Surrogate-model predictions

1. hexagonal gallium(III) nitride, N–I defect pair (N(i)–I(N)): surrogate hybrid DFT (HSE06) association energy for I(N)^•• + N(i)′ → (I(N)–N(i))^• (isolated defects minus complex) 1.28 eV
2. alpha-stannous oxide, C–B defect pair (CO–BSn): ML-hybrid DFT (HSE06) association energy for B(Sn)^• + C(O)^•••• → (B(Sn)–C(O))^••••• (isolated defects minus complex) 2.11 eV
3. ceria (CeO2) (Fm-3m), Ga on Ce's site next to Ge on Ce's site: ML-estimated hybrid DFT (HSE06) association energy for E_F at midgap (isolated defects minus complex) 0.41 eV
4. monoclinic hafnia (P21/c, #14), La–Ba defect pair (LaHf–BaHf): ML-estimated hybrid DFT (HSE06) association energy for neutral defects (isolated defects minus complex) 0.7 eV
5. α-aluminum oxide (R-3c, #167), Cr–La defect pair (Cr(i)–La(Al)): estimated hybrid DFT (HSE06) association energy for La(Al)^× + Cr(i)′ → (La(Al)–Cr(i))′ (isolated defects minus complex) 0.62 eV
6. cubic BAs (F-43m), Sr on B's site next to interstitial H: ML-hybrid DFT (HSE06) association energy for E_F at midgap (isolated defects minus complex) 1.28 eV
7. h-boron nitride, Si–P defect pair (SiN–PB): surrogate hybrid DFT (HSE06) association energy for P(B)^× + Si(N)′ → (P(B)–Si(N))′ (isolated defects minus complex) 1.84 eV
8. monoclinic zirconium dioxide (P21/c, #14), Fe–Ca defect pair (Fe(i)–Ca(Zr)): estimated hybrid DFT (HSE06) association energy for Ca(Zr)′′ + Fe(i)^• → (Ca(Zr)–Fe(i))′ (isolated defects minus complex) 0.78 eV
9. bixbyite indium(III) oxide (Ia-3, #206), Hf–Ca defect pair (HfIn–CaIn): ML-hybrid DFT (HSE06) association energy for E_F at the CBM (isolated defects minus complex) 0.54 eV
10. monoclinic gallium(III) oxide, vacancy–Li defect pair (VGa–LiGa): estimated hybrid DFT (HSE06) association energy for Li(Ga)′ + V(Ga)′ → (Li(Ga)–V(Ga))′′ (isolated defects minus complex) 0.46 eV
11. wurtzite aluminum nitride, Cl–C defect pair (Cl(i)–C(N)): ML-predicted hybrid DFT (HSE06) association energy for C(N)^× + Cl(i)^• → (C(N)–Cl(i))^• (isolated defects minus complex) 1.36 eV
12. bixbyite yttria, Mn–Al defect pair (Mn(i)–Al(Y)): ML-estimated hybrid DFT (HSE06) association energy for Al(Y)^× + Mn(i)^••• → (Al(Y)–Mn(i))^••• (isolated defects minus complex) 1.24 eV
13. cubic diamond (carbon), vanadium at an interstitial site next to a substitutional As impurity: ML-hybrid DFT (HSE06) association energy for As(C)^× + vanadium(i)′ → (As(C)–vanadium(i))′ (isolated defects minus complex) 2.94 eV
14. rutile (titania), Mn–Cu defect pair (Mn(i)–Cu(i)): estimated hybrid DFT (HSE06) association energy for Cu(i)^• + Mn(i)^× → (Cu(i)–Mn(i))^• (isolated defects minus complex) 0.35 eV
15. rutile SnO2 (P42/mnm), interstitial Co next to interstitial Cr: ML-predicted hybrid DFT (HSE06) association energy for Co(i)^• + Cr(i)^•• → (Co(i)–Cr(i))^••• (isolated defects minus complex) -0.39 eV
16. α-quartz silicon dioxide (P3221, #154), O–F defect pair (O(i)–F(O)): surrogate hybrid DFT (HSE06) association energy for neutral defects (isolated defects minus complex) 4.67 eV
17. HfZrO4 (Pc), Mg on Zr's site next to W on Hf's site, an ordered alloy: ML-hybrid DFT (HSE06) association energy for neutral defects (isolated defects minus complex) 5.26 eV
18. zincblende Si0.5Ge0.5 (F-43m, #216), S–Mn defect pair (SSi–MnSi), alloy with ordered site occupancy: ML-hybrid DFT (HSE06) association energy for Mn(Si)′ + S(Si)^× → (Mn(Si)–S(Si))′ (isolated defects minus complex) 0.39 eV
19. molybdenite (molybdenum disulphide) (P63/mmc, #194), S–Ag defect pair (S(i)–Ag(Mo)): estimated hybrid DFT (HSE06) association energy for neutral defects (isolated defects minus complex) 1.68 eV
20. β-silicon nitride (P63/m, #176), O–Y defect pair (O(i)–Y(Si)): estimated hybrid DFT (HSE06) association energy for Y(Si)^• + O(i)^× → (Y(Si)–O(i))^• (isolated defects minus complex) 1.39 eV
21. ZnTe (F-43m), Ca on Zn's site next to I on Te's site: estimated hybrid DFT (HSE06) association energy for Ca(Zn)^× + I(Te)^• → (Ca(Zn)–I(Te))^• (isolated defects minus complex) 0.22 eV
22. diamond cubic Si (Fd-3m), interstitial Cu next to interstitial H: ML-predicted hybrid DFT (HSE06) association energy for neutral defects (isolated defects minus complex) 1.68 eV
23. zinc-blende ZnSe (F-43m), interstitial Co next to interstitial H: ML-predicted hybrid DFT (HSE06) association energy for Co(i)^• + H(i)′ → (Co(i)–H(i))^× (isolated defects minus complex) 0.94 eV
24. cuprite (copper(I) oxide), Ga–As defect pair (GaCu–AsCu): ML-predicted hybrid DFT (HSE06) association energy for neutral defects (isolated defects minus complex) 0.22 eV